At the ML-G0W0 with spin-orbit coupling level, GeC (F-43m) shows a predicted band-gap energy of 2.59 eV.
According to ML-HSE06, K2CuAlP2(111) (P-4m2, #115) (from the bulk band edges) has an ionization potential of 3.06 eV.